These calculated values have been blurred a little, so none is exact.

The rigid work of separation that approximate r²SCAN assigns to the a-SiO$_2$/PtSn interface (remark: a learned potential made the glass) is 0.38 J m⁻².
The approximate r²SCAN prediction for the ΔG$_{seg}$ at grain boundaries of the Pd host with Sc solute at T = 900 K is 0.04 eV.
In the approximate PBE0 description of the H$_\text{i}$–H$_\text{i}$ pair in α-quartz SiO$_2$ (No. 154), the E$_b$ for H$_\text{i}$′ + H$_\text{i}^{•}$ → (H$_\text{i}$-H$_\text{i}$)$^{×}$ (isolated defects minus complex) is about 3.66 eV.
This section concerns the W host with Fe solute at T = 600 K, whose ΔG$_{seg}$ at grain boundaries in approximate r²SCAN is about -0.86 eV.
For the trap level E$_t$ − E$_v$ (3-/2-) for the Hf$_\text{Si}$–C$_\text{Si}$ pair in beta-Si$_3$N$_4$, the approximate PBE0 value is 4.54 eV.
For the lowest energy found at a separation of 4.74 Å relative to the nearest-neighbor pair (charge state +1) of the O$_\text{S}$–Cl$_\text{S}$ pair in 2H-WS$_2$, approximate r²SCAN yields -0.19 eV.
If you need the energy of segregation to the interface from within GaAs for Al- or Ga-site B at the Al$_{0.25}$Ga$_{0.75}$As-on-GaAs(001) interface (0.78×10¹⁴ cm⁻²), approximate r²SCAN gives about -0.02 eV.
Entry for the orthorhombic FeSe$_2$(101)/monoclinic Al$_2$O$_3$(100) heterojunction: approximate r2SCAN+rVV10 with HSE06 band edges valence band offset of FeSe$_2$ with respect to Al$_2$O$_3$ = about 2.53 eV.
Turning to cubic Laves phase YPt$_2$(100)/olivine-type BeAl$_2$O$_4$(101) (remark: this method failed a lab check: work of separation), the approximate r2SCAN+rVV10 ideal work of separation (W$_{sep}$) amounts to 2.48 J m⁻².
The predicted conduction band offset of Mg$_2$NF with respect to RuAs$_2$ for I41/amd Mg2NF(101) on Pnnm RuAs2(001), using approximate r2SCAN+rVV10 with HSE06 band edges, is about 1.25 eV.
